Estimated by a model fitted to DFT

- LaSn3(111) (Pm-3m) grown on K2S(111) (Fm-3m): surrogate r²SCAN+rVV10 (remark: this method failed a lab check: work of separation) separation work 0.28 J/m²
- I4/m Ti5Te4(100) on Fm-3m Ag(111): surrogate r²SCAN+rVV10 separation work 0.71 J/m²
- NdB6(111) (Pm-3m) grown on Zr(0001) (P6_3/mmc): surrogate r²SCAN+rVV10 separation work 3.28 J/m²
- I4/mmm HfH2(112) on P-3m1 La2O2S(01-11): surrogate r²SCAN+rVV10 (remark: this method failed a lab check: work of separation) separation work 1.25 J/m²
- P6/mmm La10Si8O3(10-10) on Im-3m W(110): surrogate r²SCAN+rVV10 separation work 3.07 J/m²
- ScS(100) (Fm-3m) grown on TaN(10-11) (P-62m): surrogate r²SCAN+rVV10 separation work 1.9 J/m²
- YSe(100) (Fm-3m) grown on CuAl(001) (C2/m): surrogate r²SCAN+rVV10 separation work 1.71 J/m²
- RhTe(10-10) (P6_3/mmc) grown on LaScO3(100) (Pnma): surrogate r²SCAN+rVV10 (remark: this method failed a lab check: work of separation) separation work 0.67 J/m²
- PtCoO2(0001) (R-3m) grown on Gd2Ti2O7(100) (Fd-3m): surrogate r²SCAN+rVV10 (remark: this method failed a lab check: work of separation) separation work 1.82 J/m²
- Pm-3m YbHg(110) on R-3m Bi4Se3(0001): surrogate r²SCAN+rVV10 separation work 1.23 J/m²
- Fm-3m Pd(100) on I-42d CuAlS2(110): surrogate r²SCAN+rVV10 (remark: this method failed a lab check: work of separation) separation work 1.82 J/m²
- BiI3(0001) (R-3) grown on AlP(111)A (F-43m): surrogate r²SCAN+rVV10 separation work 0.75 J/m²
- X1 oxyorthosilicate-type La2SiO5(−101)/Na(110) interface: surrogate r²SCAN+rVV10 (remark: this method failed a lab check: a work of adhesion's change between two substrates) ideal work of separation (W_sep) 0.54 J/m²
- Fm-3m Ir(111) on Im-3m Na(110): surrogate r²SCAN+rVV10 separation work 1.88 J/m²
- Y2C3(100) (I-43d) grown on Si(100) (Fd-3m): surrogate r²SCAN+rVV10 (remark: this method failed a lab check: work of separation) separation work 2.45 J/m²
- scheelite-type BaWO4(101)/In(101) interface: surrogate r²SCAN+rVV10 (remark: this method failed a lab check: a work of adhesion's change between two substrates) ideal work of separation (W_sep) 0.39 J/m²
- ZrNi3(10-10) (P6_3/mmc) grown on La2O2Te(102) (I4/mmm): surrogate r²SCAN+rVV10 (remark: this method failed a lab check: work of separation) separation work 1.67 J/m²
- Ta3B2(110) (P4/mbm) grown on KAuO2(001) (Pmmm): surrogate r²SCAN+rVV10 (remark: this method failed a lab check: work of separation) separation work 0.44 J/m²
- BeSe(110) (F-43m) grown on Gd2Sn2O7(110) (Fd-3m): surrogate r²SCAN+rVV10 separation work 1.04 J/m²
- Ti3Ge(110) (I-4) grown on K2PdCl4(100) (P4/mmm): surrogate r²SCAN+rVV10 (remark: this method failed a lab check: work of separation) separation work 1.31 J/m²
- Ta2AlC(0001) (P6_3/mmc) grown on LaH2(111) (Fm-3m): surrogate r²SCAN+rVV10 separation work 2.48 J/m²
- NdB6(111) (Pm-3m) grown on Sn(101) (I4_1/amd): surrogate r²SCAN+rVV10 separation work 0.98 J/m²
- ScAs(100) (Fm-3m) grown on Sm2O2Se(01-11) (P-3m1): surrogate r²SCAN+rVV10 (remark: this method failed a lab check: work of separation) separation work 1.05 J/m²
- RhSi(111) (P2_13) grown on SiTe2(10-10) (P-3m1): surrogate r²SCAN+rVV10 separation work 2.36 J/m²
- WN(10-10) (P-6m2) grown on InGaO3(11-20) (P6_3/mmc): surrogate r²SCAN+rVV10 (remark: this method failed a lab check: work of separation) separation work 1.43 J/m²
- Co2Si(101) (Pnma) grown on Ga2O3(100) (C2/m): surrogate r²SCAN+rVV10 (remark: this method failed a lab check: work of separation) separation work 1.34 J/m²
- PtGe2(010) (Pnnm) grown on Mg(10-11) (P6_3/mmc): surrogate r²SCAN+rVV10 separation work 1.97 J/m²
- Mo2N(100) (I4_1/amd) grown on PbSe(111) (Fm-3m): surrogate r²SCAN+rVV10 (remark: this method failed a lab check: work of separation) separation work 1 J/m²
- Nb3Sn(100) (Pm-3n) grown on ZrB12(100) (Fm-3m): surrogate r²SCAN+rVV10 separation work 5.14 J/m²
- Nb2C(100) (Pnma) grown on BaBr2(101) (Pnma): surrogate r²SCAN+rVV10 (remark: this method failed a lab check: work of separation) separation work 1.15 J/m²
- K-terminated cubic perovskite-type KMgF3(001)/Ti(0001) interface: surrogate r²SCAN+rVV10 (remark: this method failed a lab check: a work of adhesion's change between two substrates) ideal work of separation (W_sep) 0.52 J/m²
- I4/m Nb5Se4(100) on P213 PtAl(100): surrogate r²SCAN+rVV10 separation work 0.86 J/m²